Provenance: each value below was estimated by a machine-learned model emulating the named method, and none was calculated or measured. Some random noise has been added.

Density functional theory with surrogate r2SCAN+rVV10 puts the relaxed separation energy per unit area for Rh(111)/β-gallia-type Ga2O3(010) with S at 0.38 monolayer coverage between film and substrate (remark: this method failed a lab check: a work of adhesion's change between two substrates) at about 0.49 J/m2.
Entry for Ag(111) in contact with HfO2(111) (baddeleyite structure) across an interface containing F at a coverage of 0.43 ML (remark: not checked against measurements): surrogate r2SCAN work of adhesion (energy per area to part the interface into relaxed surfaces, leaving the impurity where the energy is lower) = 1.6 J/m2.
[surrogate r2SCAN+rVV10] The work of separation after relaxation for an interface holding B at an areal density of 12.9 nm^-2 between RuAl(110) and CrB-type NbB(111) (remark: this method has passed no lab check, and failed one on pairs that react) is about 4.1 J/m².
Going by surrogate r2SCAN, the impurity-modified work of separation for the NiAl(110)/B-ended aluminium diboride-type ZrB2(0001) interface after the addition of Cl impurities at 9.2e14 cm⁻² (remark: not checked against measurements) should be 0.27 J/m².
At the surrogate r2SCAN+rVV10 level, the work of separation for the Y(0001)/HfO2(210) (polar orthorhombic hafnia structure) stack with a sheet density of 8.8e14 N atoms per cm² between the layers (remark: this method failed a lab check: a work of adhesion's change between two substrates) is 2.4 J/m².
The surrogate r2SCAN functional places the relaxed separation work (lower of the values for leaving the impurity on the film or on the substrate) for ZrO2(101) (tetragonal zirconia structure) coated with Ni(001), with 9.9e14 O atoms per square centimetre at the boundary (remark: not checked against measurements) at 0.4 J/m².
The surrogate r2SCAN functional places the interfacial work of separation (both surfaces relaxed, impurity retained by the one that binds it more strongly) for rock salt-type TiN(110) coated with Mo(110), with 0.82 ML of C at the boundary (remark: not checked against measurements) at 2.8 J/m².
The short answer is that the surrogate r2SCAN+rVV10 work of separation for the Ir(001)/Ga2O3(100) (β-gallia structure) boundary decorated with F at a coverage of 0.56 ML (remark: this method failed a lab check: a work of adhesion's change between two substrates) is about 0.50 J/m2.
Next is ε-TaN-type TaN(11-20) covered first with 2.6 atoms of B per square nanometre and then with Cu(111) (remark: not checked against measurements), where surrogate r2SCAN puts the relaxed work of adhesion at 2.0 J/m2.
For the In(101)/ScB2(10-11) (aluminium diboride structure) stack with Si at 0.22 monolayer coverage between the layers (remark: not checked against measurements), surrogate r2SCAN gives the interfacial work of separation as 1.13 J/m2.
System: Sb(0001) deposited over 7.5e14 S atoms per square centimetre on C-ended W2C(110) (ζ-Fe2N structure) (remark: not checked against measurements); functional: surrogate r2SCAN; impurity-modified work of separation: 0.00 J/m².
For the relaxed interfacial work of separation of C-ended ζ-Fe2N-type W2C(110) covered first with Cl impurities at 1.1e15 cm⁻² and then with Mo(110) (remark: not checked against measurements), surrogate r2SCAN yields 0.9 J/m2.
Note that the surrogate r2SCAN+rVV10 work of adhesion (energy per area to part the interface into relaxed surfaces, leaving the impurity where the energy is lower) for the interface between Mo(110) and Mo-ended SrMoO3(001) (cubic perovskite structure) containing 9.6 atoms/nm² of H (remark: this method has passed no lab check, and failed one on pairs that react) is 1.65 J/m².
